Machine-learning estimates, not calculations

a film of Ag$_2$O(100) [Pn$\bar{3}$m] on PrOBr(001) [P4/nmm] was studied in ML-r²SCAN+rVV10, where its work per unit area to separate the interface into two free surfaces equals 0.57 J m-2.

Within ML-r²SCAN+rVV10, a film of TiRe(110) [Pm$\bar{3}$m] on AlP(110) [F$\bar{4}$3m] (remark: this method failed a lab check: work of separation) is found to have a work per unit area to separate the interface into two free surfaces of 3.3 J m-2.

a film of ZrGe(110) [Pnma] on Pt$_3$Ge(112) [I4/mcm] was studied in ML-r²SCAN+rVV10, where its work per unit area to separate the interface into two free surfaces equals 3.75 J m-2.

Within ML-r²SCAN+rVV10, a film of Pd$_2$B(110) [Pnnm] on SnTe(100) [Fm$\bar{3}$m] (remark: this method failed a lab check: work of separation) is found to have a work per unit area to separate the interface into two free surfaces of 1.43 J m-2.

a film of YPt$_2$(111) [Fd$\bar{3}$m] on YbPd(111) [Pm$\bar{3}$m] was studied in ML-r²SCAN+rVV10, where its work per unit area to separate the interface into two free surfaces equals 3.06 J m-2.

a film of Li$_2$AgSb(110) [F$\bar{4}$3m] on NdSF(001) [P4/nmm] was studied in ML-r²SCAN+rVV10, where its work per unit area to separate the interface into two free surfaces equals 0.72 J m-2.

a film of Pt(111) [Fm$\bar{3}$m] on BaSiF$_6$(11$\bar{2}$0) [R$\bar{3}$m] was studied in ML-r²SCAN+rVV10 (remark: this method failed a lab check: work of separation), where its work per unit area to separate the interface into two free surfaces equals 0.4 J m-2.

a film of InTe(111) [Fm$\bar{3}$m] on Y$_5$Si$_3$(0001) [P6$_3$/mcm] was studied in ML-r²SCAN+rVV10, where its work per unit area to separate the interface into two free surfaces equals 2.36 J m-2.

Within ML-r²SCAN+rVV10, a film of LaS(100) [Fm$\bar{3}$m] on Sn(100) [I4$_1$/amd] is found to have a work per unit area to separate the interface into two free surfaces of 1.52 J m-2.

Within ML-r²SCAN+rVV10, a film of Si(110) [Fd$\bar{3}$m] on BaAu$_2$P$_4$(001) [Fddd] is found to have a work per unit area to separate the interface into two free surfaces of 1.79 J m-2.

Within ML-r²SCAN+rVV10, Ga(010)/Ti$_2$N(110) (remark: this method has passed no lab check, and failed one on pairs that react) is found to have a reversible work per unit area to separate the interface into two free surfaces of 3.27 J m-2.

Within ML-r²SCAN+rVV10, a film of TiSi$_2$(001) [Cmcm] on BAsO$_4$(100) [I$\bar{4}$] (remark: this method failed a lab check: work of separation) is found to have a work per unit area to separate the interface into two free surfaces of 1.56 J m-2.